Formula; Space group; Case; Method; Remark; Result
C14H17ClO3S; P21; -; ML-DFT-HSE06; -; predicted band gap 4.87 eV
LaAl2InGaAs5; Cmc21; -; ML-DFT-r2SCAN; without LO-TO splitting; top optical phonon 355 cm-1
ordered Mg0.25Zn0.75S; I-42m; carbon incorporated on the sulfur sublattice (C_S); ML-DFT-HSE06; further charges may be stable; transition level above valence band (0/-1) 1.48 eV
InGaSb2(100) [zincblende (110)] on an YPO4(110) substrate; -; -; ML-r²SCAN+rVV10 with HSE06 band edges; -; valence offset (film less substrate) 4.59 eV
Ca(001) on Zr-ended ZrB2(0001) (aluminium diboride structure); -; -; ML-r²SCAN+rVV10; this method failed a lab check; work of separation 1.83 J/m²
iron titanium ruthenium oxide (FeTiRuO6); P-31c; carbon incorporated on the oxygen sublattice (C_O), optimal growth conditions for forming the defect; ML-r²SCAN with HSE06 band edges; further charges may be stable; formation energy with Fermi level in mid gap 4.62 eV
La3RaCe4Bi4Sb4; Pm; -; ML-r²SCAN+rVV10; -; bulk modulus 50.5 GPa
CdGeSe3; C222; -; ML-r²SCAN+rVV10; -; predicted band gap 1.35 eV
amorphous Ni80Sr20 oxynitride with 50% N; -; -; ML-DFT-r2SCAN; a learned potential made the glass; static dielectric constant 14.2
K2TeCl4; I4/mmm; -; ML-r²SCAN+rVV10; -; hole mass 7.7 m_e
ZrRu2 on 4H-SiC(0001); -; -; ML-DFT-r2SCAN; -; interface energy 0.88 J/m²
Ag10Ge5Se9O6; Pmm2; -; ML-DFT-r2SCAN; -; electronic permittivity by r2SCAN 6.85
interface of ZnSe with GaP on a (110) Si substrate; -; -; ML-HSE06 + SOC; this method failed a lab check; electron barrier from the first layer into the second 0.15 eV
Rh-Pt-Zn-Al compound RhPtZnAl; P4mm; -; ML-DFT-r2SCAN; -; energy of formation -0.88 eV/atom
interface of NaNbO3 with PbTiO3 on a (001) NaSbO3 substrate; -; -; an ML model of a dielectric-dependent hybrid + SOC; this method failed a lab check; electron barrier from the first layer into the second 0.20 eV
lanthanum ruthenium arsenide (LaRuAs2); Cmcm; (0 1 0) face; ML-DFT-r2SCAN; -; work function 4.67 eV
strontium chromium tungsten oxide (Sr2CrWO8); I-4; (1 1 0) face, from the bulk band edges; ML-DFT-r2SCAN; -; ionization energy 7.12 eV
BeAl2GeSb4; P-421m; -; ML-r²SCAN+rVV10; -; mean lattice thermal conductivity with one isotope of each element at 300 K by the Boltzmann equation in r2SCAN 44 W/(m K)
cesium hypophosphite (CsH2PO2); I4mm; silicon incorporated on the phosphorus sublattice (Si_P); ML-r²SCAN with HSE06 band edges; further charges may be stable; transition level above valence band (+1/0) 1.83 eV
In0.0625Ga0.9375N/GaN on GaN(10−10); -; -; ML-HSE06 + SOC; this method failed a lab check; hole barrier from the first layer into the second 0.05 eV
Nb2As5; Pnma; -; ML-DFT-r2SCAN; -; predicted band gap 0.00 eV
ScGeTe4; Cmc21; -; ML-DFT-r2SCAN; -; energy of formation -0.59 eV/atom
amorphous As27Ge20Al9S39Se5; -; -; ML-DFT-HSE06; a learned potential made the glass; predicted gap without tail states 2.26 eV
CaRh/HfO2 interface; -; -; ML-DFT-r2SCAN; "a learned potential made the glass; this method failed a lab check"; effective work function 3.35 eV